{"compound": "monoclinic LuBO₃", "space_group": "#15", "system": "O vacancy (Va_{O}) diffusion, ion charge: -2, path: the easiest", "method": "ML-r2SCAN on a learned potential's paths", "barrier height for migration [eV]": 0.88}